Estimates, from a fitted model

# ML-estimated average atomic volume [Å³ per atom]; ML-estimated formation energy [eV/atom]
Li₆SO₆ 9.73 -2.26
Ca₀.₁₅Eu₀.₈₅In₂P₂ 25.3 -0.78
Si2Mo15Se19 21.1 -0.56
Na₁₅Li₂NbC₈O₁₅ 13.38 -1.55
YGa₄Cu₃O₁₂ 9.70 -1.88
K₄Ho₄Zn₅P₁₂ 22.2 -0.84
K₂HfI₆O₁₈ (R3̄, No. 148) 16.07 -0.94
Al₆Ge₆Sc 19.05 -0.22
Sr₃AuN 27.3 -0.68
La₂CoIn₈ 24.5 -0.42
GeNbV₃O₁₁ 13.79 -2.44
CaZrC2O7 11.78 -2.59
WI₄S₁₅ 28.7 -0.08
SrGaH₅ (Pbcm, No. 57) 11.96 -0.27
Br₁.₄₉C₄H₈N₀.₅₁O₂Zn 11.55 -0.46
RbZn6As7O24 13.31 -1.65